FrCsCaCdF6 (space group R3c) by ML-r²SCAN -> mh (∥ ab) 6.2 m_0
Sr8P5Br (space group I-4, no. 82) by ML-r²SCAN -> mh (∥ ab) 0.92 m_0
KGd3I10 (space group P6_3mc, no. 186) by ML-r²SCAN -> mh (∥ ab) 2.84 m_0
Bi2AgFeO6 (space group R3, no. 146) by ML-r²SCAN+U -> mh (∥ ab) 2.16 m_0
InRb4Sb5 (space group R3m, no. 160) by ML-r²SCAN+rVV10 -> mh (∥ ab) 1.66 m_0
KAsF6 (space group P4_2/mcm, no. 132) by ML-r²SCAN -> mh (∥ ab) 7.5 m_0
Nd2MgO4 (space group P4_2/ncm, no. 138) by ML-r²SCAN+U -> mh (∥ ab) 2.03 m_0
Rb2InScS4 (space group I-4, no. 82) by ML-r²SCAN+rVV10 -> mh (∥ ab) 2.75 m_0
KSrNpS4 (space group I4mm, no. 107) by ML-r²SCAN+rVV10 -> mh (∥ ab) 1.39 m_0
CoSiF6 (space group P-42m, no. 111) by ML-r²SCAN+U -> mh (∥ ab) 27.1 m_0
Ba3Cu2O5 (space group P4/mmm) by ML-r²SCAN -> mh (∥ ab) 0.66 m_0
HfVI6 (space group P-31m, no. 162) by ML-r²SCAN+U+rVV10 -> mh (∥ ab) 14.2 m_0
Rb2MgMnCl6 (space group R-3m, no. 166) by ML-r²SCAN+U+rVV10 -> mh (∥ ab) 3.4 m_0
K2CuCdCl6 (space group I4/mmm, no. 139) by ML-r²SCAN+rVV10 -> mh (∥ ab) 1.50 m_0
AuHSeI (space group R3m, no. 160) by ML-r²SCAN+rVV10 -> mh (∥ ab) 0.73 m_0
Tb2HTe2F (space group P-6m2) by ML-r²SCAN -> mh (∥ ab) 0.33 m_0
Sr6YAl(LuO3)6 (space group R-3, no. 148) by ML-r²SCAN -> mh (∥ ab) 5.1 m_0
La2ReO5 (space group I4/m, no. 87) by ML-r²SCAN -> mh (∥ ab) 12.5 m_0
RbCrTe2O8 (space group P-3m1, no. 164) by ML-r²SCAN+U -> mh (∥ ab) 7.2 m_0
HgCa2Sc6O12 (space group P-3) by ML-r²SCAN -> mh (∥ ab) 3.5 m_0
LiNaTl2Cl8 (space group I-4) by ML-r²SCAN+rVV10 -> mh (∥ ab) 5.0 m_0
ordered Li0.25K0.75NO3 (space group R32, no. 155) by ML-r²SCAN -> mh (∥ ab) 10.4 m_0
ZnGaAsS (space group R3m, no. 160) by ML-r²SCAN -> mh (∥ ab) 0.306 m_0
KAg2AsBr6 (space group R3) by ML-r²SCAN+rVV10 -> mh (∥ ab) 1.71 m_0
Pr4O4(PO4)Cl (space group P4_2/m, no. 84) by ML-r²SCAN -> mh (∥ ab) 5.0 m_0
La3EuCu2O8 (space group P4mm) by ML-r²SCAN -> mh (∥ ab) 0.62 m_0
Cd2GeI6 (space group R-3m) by ML-r²SCAN+rVV10 -> mh (∥ ab) 1.25 m_0
Ba5Tm8Cd4O21 (space group I4/m, no. 87) by ML-r²SCAN -> mh (∥ ab) 3.12 m_0
TlPbRuCl6 (space group P312) by ML-r²SCAN+U+rVV10 -> mh (∥ ab) 4.3 m_0
BaNi2TeO6 (space group R3) by ML-r²SCAN+U -> mh (∥ ab) 7.4 m_0
Cs8PuS6 (space group R-3, no. 148) by ML-r²SCAN -> mh (∥ ab) 9.1 m_0
CsGdSeS (space group P6_3mc, no. 186) by ML-r²SCAN+rVV10 -> mh (∥ ab) 0.86 m_0